Surrogate-model predictions

Task: estimate the ML-r²SCAN+rVV10 result for P42/mnm RuO2(100) on Fd-3m MgCu2(111).
Answer: work of separation 3.35 J/m²

Task: estimate the ML-r²SCAN+rVV10 result for I-4 ZnAl2Se4(100) on I41/a SrZnF4(001).
Answer: work of separation 0.32 J/m²

Q: What does ML-r²SCAN+rVV10 give for a film of P2₁/c Pt₅Se₄ (001) on Ia3̄ AgSbF₆ (110) (remark: this method failed a lab check: work of separation)?
A: The work of separation is 0.35 J/m².

Q: What does ML-r²SCAN+rVV10 give for a film of P6₃/mmc Sm (0001) on P3̄m1 TiSe₂ (0001)?
A: The work of separation is 2.54 J/m².

Q: What does ML-r²SCAN+rVV10 give for P63/mmc Re(0001) on P-4m2 AlInAs2(100) [zincblende (110)] (remark: this method failed a lab check: work of separation)?
A: The work of separation is 2.49 J/m².

Task: estimate the ML-r²SCAN+rVV10 result for a film of P6₂22 NbSi₂ (0001) on Fm3̄m Co₂MnSn (110).
Answer: work of separation 3.71 J/m²

Task: estimate the ML-r²SCAN+rVV10 result for a film of Fd3̄m YPt₂ (110) on Im3̄ CoSb₃ (110) (remark: this method failed a lab check: work of separation).
Answer: work of separation 2.53 J/m²

Q: What does ML-r²SCAN+rVV10 give for Fm-3m Ni(111) on P-3m1 Li2CeP2(0001) (remark: this method failed a lab check: work of separation)?
A: The work of separation is 2.08 J/m².

Task: estimate the ML-r²SCAN+rVV10 result for a film of F4̄3m CdTe (110) on I4mm Pb₂ZrTiO₆ (100) [perovskite (110)].
Answer: work of separation 0.68 J/m²

Q: What does ML-r²SCAN+rVV10 give for I41/amd MoB(001) on P42/mnm RuO2(110)?
A: The work of separation is 3.06 J/m².

Q: What does ML-r²SCAN+rVV10 give for a film of P6/mmm YB₂ (101̄1) on Pm3̄m YAg (100)?
A: The work of separation is 2.35 J/m².

Task: estimate the ML-r²SCAN+rVV10 result for Fm-3m Ag(110) on I-42d ZnGeAs2(101) (remark: this method failed a lab check: work of separation).
Answer: work of separation 1.08 J/m²

Q: What does ML-r²SCAN+rVV10 give for a film of R3̄c Zr₃O (0001) on Fm3̄m Na₂Te (110) (remark: this method failed a lab check: work of separation)?
A: The work of separation is 1.13 J/m².

Q: What does ML-r²SCAN+rVV10 give for a film of Pnma Ni₂Si (001) on Fm3̄m Au (100)?
A: The work of separation is 2.97 J/m².

Q: What does ML-r²SCAN+rVV10 give for Au (001)/molybdite-structured MoO₃ (100) (remark: this method failed a lab check: a work of adhesion's change between two substrates)?
A: The work of separation is 0.5 J/m².

Q: What does ML-r²SCAN+rVV10 give for P63/mmc MnSb(10-10) on P63mc BeO(11-20) (remark: this method failed a lab check: work of separation)?
A: The work of separation is 0.22 J/m².

Q: What does ML-r²SCAN+rVV10 give for Os (0001)/β-YF3-structured YF₃ (111) (remark: this method failed a lab check: a work of adhesion's change between two substrates)?
A: The work of separation is 0.72 J/m².

Q: What does ML-r²SCAN+rVV10 give for P-3m1 Ta2C(0001) on P4/nmm NdOBr(001) (remark: this method failed a lab check: work of separation)?
A: The work of separation is 0.66 J/m².

Q: What does ML-r²SCAN+rVV10 give for a film of Fd3̄m C (111) on R3̄m SrNiF₆ (112̄0)?
A: The work of separation is 1.78 J/m².

Task: estimate the ML-r²SCAN+rVV10 result for a film of P6₃/mmc ZrNi₃ (101̄0) on Pnnm PtO₂ (110) (remark: this method failed a lab check: work of separation).
Answer: work of separation 4.02 J/m²

Task: estimate the ML-r²SCAN+rVV10 result for a film of I4/mcm Zr₂Ni (110) on Pm3̄m AuZn (110).
Answer: work of separation 3.41 J/m²

Q: What does ML-r²SCAN+rVV10 give for a film of Pnma IrSi (101) on Pnma BaCO₃ (001) (remark: this method failed a lab check: work of separation)?
A: The work of separation is 0.55 J/m².

Q: What does ML-r²SCAN+rVV10 give for a film of Pbam Ru₅Si₃ (110) on P6₃/m Si₃N₄ (101̄0) (remark: this method failed a lab check: work of separation)?
A: The work of separation is 2.82 J/m².

Task: estimate the ML-r²SCAN+rVV10 result for a film of P6₃/mmc V₂AlC (0001) on P2₁/m HfS₃ (001) (remark: this method failed a lab check: work of separation).
Answer: work of separation 3.41 J/m²